Machine-learning estimates, not calculations

At the estimated r²SCAN+rVV10 level, tetragonal Ti4O5 (100) on top of body-centered tetragonal In (101) shows a separation work of 1.5 J/m^2.
According to estimated r²SCAN+rVV10, fcc Ag (111) on top of orthorhombic Ta5B6 (010) has a separation work of 2.9 J/m^2.
At the estimated r²SCAN+rVV10 level, Na (110) on WB (110) (α-MoB type) (remark: this method has passed no lab check, and failed one on pairs that react) shows an ideal work of separation (W_sep) of 1.5 J/m^2.
At the estimated r²SCAN+rVV10 level, Ca(001) on Sr2TiO4(001) (K2NiF4 structure) (remark: this method failed a lab check: a work of adhesion's change between two substrates) shows an ideal work of separation (W_sep) of 0.8 J/m^2.
At the estimated r²SCAN+rVV10 level, trigonal BaZnO2 (0001) on top of columbite MgNb2O6 (100) shows a separation work of 1.9 J/m^2.
According to estimated r²SCAN+rVV10, cubic SrPd2 (100) on top of L12 NbRh3 (100) has a separation work of 3.6 J/m^2.
At the estimated r²SCAN+rVV10 level, hexagonal LaSeF (0001) on top of cubic Li2Se (111) shows a separation work of 0.6 J/m^2.
According to estimated r²SCAN+rVV10, B2 PrMg (100) on top of cubic Si (110) (remark: this method failed a lab check: work of separation) has a separation work of 2.8 J/m^2.
According to estimated r²SCAN+rVV10, B2 TiTc (111) on top of trigonal CaMg2As2 (0001) (remark: this method failed a lab check: work of separation) has a separation work of 3 J/m^2.
At the estimated r²SCAN+rVV10 level, cubic YZn (100) on top of rhombohedral RbErS2 (10-14) (remark: this method failed a lab check: work of separation) shows a separation work of 1.3 J/m^2.
According to estimated r²SCAN+rVV10, skutterudite IrSb3 (110) on top of cubic YNiBi (110) has a separation work of 2 J/m^2.
According to estimated r²SCAN+rVV10, hexagonal MnAs (10-10) on top of D03 Fe3Si (110) has a separation work of 2.2 J/m^2.
According to estimated r²SCAN+rVV10, Fd-3m PrPt2(111) on Fm-3m Li3Sb(100) (remark: this method failed a lab check: work of separation) has a separation work of 1.9 J/m^2.
At the estimated r²SCAN+rVV10 level, cubic GaSb (100) on top of tetragonal Ba2ZrO4 (001) shows a separation work of 1 J/m^2.
At the estimated r²SCAN+rVV10 level, α-Pt2Si (100) on top of orthorhombic LaOS (111) (remark: this method failed a lab check: work of separation) shows a separation work of 1 J/m^2.
At the estimated r²SCAN+rVV10 level, tetragonal HfH2 (101) on top of hexagonal LaBr3 (10-10) (remark: this method failed a lab check: work of separation) shows a separation work of 0.4 J/m^2.